Estimates for ideal, clean interfaces

Compound  Functional  Remark  Separation work [J/m2]
P6_3/mmc Os(0001)/P-3m1 Nd2O3(0001)  estimated r2SCAN+rVV10  this method failed a lab check: work of separation  1.61